Estimates for ideal, clean interfaces

We ran estimated r2SCAN+rVV10 on MoTe2(001) [P21/m] covered by MgB2(0001) [P6/mmm] and found that its ideal work of separation is 0.85 J m-2.

We ran estimated r2SCAN+rVV10 on Ti3AlN(111) [Pm-3m] covered by MnSb(10-10) [P63/mmc] and found that its ideal work of separation is 2.54 J m-2.

We ran estimated r2SCAN+rVV10 on Sb2S3(101) [Pnma] covered by TbMg(110) [Pm-3m] (remark: this method failed a lab check: work of separation) and found that its ideal work of separation is 2.34 J m-2.

We ran estimated r2SCAN+rVV10 on LaPd3(111) [Pm-3m] covered by Ti3AlC(111) [Pm-3m] and found that its ideal work of separation is 3.33 J m-2.

We ran estimated r2SCAN+rVV10 on CoSi(110) [P213] covered by Ta5Si3(110) [I4/mcm] and found that its ideal work of separation is 3.96 J m-2.

When R-3c LaAlO3(10-14) on R-3m RbSmO2(10-14) is calculated with estimated r2SCAN+rVV10, the ideal work of separation is 0.98 J m-2.

We ran estimated r2SCAN+rVV10 on Co(0001) [P63/mmc] covered by K(111) [Im-3m] and found that its ideal work of separation is 1.26 J m-2.

We ran estimated r2SCAN+rVV10 on SrMg(100) [Pm-3m] covered by In(101) [I4/mmm] and found that its ideal work of separation is 1.48 J m-2.